Values estimated by a neural network (not calculations).

Li3Si13Te10N6 (R-3m) by ML-r2SCAN meta-GGA → predicted band gap 0.00 eV
melt-quenched amorphous Sb12S77Te11 by an ML model of a learned potential → density ρ 3.18 g cm⁻³
amorphous SiO2/HfO2 with an oxide layer of 50% Ca and 50% Ba by ML-r2SCAN meta-GGA (remark: a learned potential made the glass; this method failed a lab check; the HfO2 is largely crystalline) → threshold voltage shift -1.165 V
ε-TaN-structured tantalum nitride (10−11) covered by AgMg (110) by ML-r2SCAN+rVV10 (remark: this method failed a lab check) → ideal work of separation 2.11 J m⁻²
bilayer ZrTe5 by ML-r2SCAN+rVV10 (remark: this method failed a lab check) → W_sep 0.270 J m⁻²
La2PdSn6 (Fm-3m) by ML-r2SCAN meta-GGA → formation energy -0.57 eV atom⁻¹
antimony/boron phosphide (110) stack by ML-r2SCAN meta-GGA → specific interfacial energy 1.48 J m⁻²
ZnAlSbS (Cc) by ML-r2SCAN meta-GGA → ion-clamped dielectric constant (r²SCAN) 8.1
triclinic Ca2MgFe(CO3)4 (P-1) by ML-r2SCAN+U and HSE06 → static k value 7.9
triclinic lithium nickel niobium oxide Li3NiNb4O12 (P1) by ML-DD-r2SCANH with spin-orbit coupling → predicted band gap 2.05 eV
R-3m KLaO2(0001) on I41/amd YPO4(100) by ML-r2SCAN+rVV10 (remark: this method failed a lab check) → ideal work of separation 0.21 J m⁻²
La10NiGe9Pd6 (P4mm), neutral Ge vacancy, Ge-rich by ML-r2SCAN meta-GGA → energy of formation 1.92 eV
NdLu2CrS6 (C2/c) by ML-r2SCAN+U → valence-band hole effective mass 1.16 mₑ
monoclinic barium bismuth selenide Ba2Bi2Se5 (P21/m) by ML-r2SCAN+U → compression modulus 35.3 GPa
MoOF2 (I4/mcm) by ML-HSE06 hybrid DFT → predicted band gap 0.27 eV
(110)-oriented cubic Na6VO5Br surface (F-43m), from the bulk band edges by ML-r2SCAN+U → ionization potential (IP) 4.85 eV